Approximate values from a learned model for real and hypothetical materials (not calculations):

With ML-r²SCAN+rVV10 with HSE06 band edges, we obtain for ZnO (10-10) [P6₃mc] deposited on BiTaO₄ (100) [Pnna] a VBM of ZnO relative to BiTaO₄ of 0.51 eV.
Calculations on CaSnO₃ (010) [Pnma] deposited on MgSiAs₂ (100) [I-42d] with ML-r²SCAN+rVV10 with HSE06 band edges yield a VBM of CaSnO₃ relative to MgSiAs₂ of -2.94 eV.
Calculations on Cu₂HgSiTe₄ (001) [I-42m] deposited on TiO₂ (100) [P4₂/mnm] with ML-r²SCAN+rVV10 with HSE06 band edges yield a VBM of Cu₂HgSiTe₄ relative to TiO₂ of 2.93 eV.
With ML-r²SCAN+rVV10 with HSE06 band edges, we obtain for As₂Te₃ (201) [C2/m] deposited on Ba₂OTe (001) [P4/nmm] a VBM of As₂Te₃ relative to Ba₂OTe of -0.01 eV.
With ML-r²SCAN+rVV10 with HSE06 band edges, we obtain for ZnGa₂O₄ (100) [Fd-3m] deposited on InP (110) [F-43m] a VBM of ZnGa₂O₄ relative to InP of -2.77 eV.
With ML-r²SCAN+rVV10 with HSE06 band edges, we obtain for Cu₂SnS₃ (010) [Cc] deposited on ZrMo₂O₈ (001) [C2/c] a VBM of Cu₂SnS₃ relative to ZrMo₂O₈ of 3.35 eV.
Calculations on RbTbS₂ (10-14) [R-3m] deposited on TeO₃ (01-12) [R-3c] with ML-r²SCAN+rVV10 with HSE06 band edges (remark: 4f levels left out) yield a VBM of RbTbS₂ relative to TeO₃ of 2.44 eV.
With ML-r²SCAN+rVV10 with HSE06 band edges, we obtain for CsS (010) [Immm] deposited on CuBS₂ (110) [I-42d] a VBM of CsS relative to CuBS₂ of 0.51 eV.
With ML-r²SCAN+rVV10 with HSE06 band edges, we obtain for K₂O (111) [Fm-3m] deposited on CaMg₂Sb₂ (10-11) [P-3m1] a VBM of K₂O relative to CaMg₂Sb₂ of -1.55 eV.
Calculations on CaS (100) [Fm-3m] deposited on Rb₂Se₃ (010) [Cmc2₁] with ML-r²SCAN+rVV10 with HSE06 band edges yield a VBM of CaS relative to Rb₂Se₃ of -0.45 eV.
Calculations on BeSe (110) [F-43m] deposited on MoTe₂ (0001) [P6₃/mmc] with ML-r²SCAN+rVV10 with HSE06 band edges yield a VBM of BeSe relative to MoTe₂ of -1.29 eV.
Calculations on Li₂Se (110) [Fm-3m] deposited on ZrSiO₄ (100) [I4₁/amd] with ML-r²SCAN+rVV10 with HSE06 band edges yield a VBM of Li₂Se relative to ZrSiO₄ of 2.88 eV.
Calculations on CuAlO₂ (11-20) [P6₃/mmc] deposited on MgH₂ (110) [P4₂/mnm] with ML-r²SCAN+rVV10 with HSE06 band edges yield a VBM of CuAlO₂ relative to MgH₂ of 1.32 eV.
Calculations on SnO₂ (101) [P4₂/mnm] deposited on BiCuS₂ (100) [Pnma], coincidence cell 2 with ML-r²SCAN+rVV10 with HSE06 band edges yield a VBM of SnO₂ relative to BiCuS₂ of -2.46 eV.
With ML-r²SCAN+rVV10 with HSE06 band edges, we obtain for BaSnO₃ (100) [Pm-3m] deposited on GeSe (100) [Pnma] a VBM of BaSnO₃ relative to GeSe of -2.34 eV.
With ML-r²SCAN+rVV10 with HSE06 band edges, we obtain for F-43m GaAs(110) on Ibam SiS2(100) a VBM of GaAs relative to SiS₂ of 1.88 eV.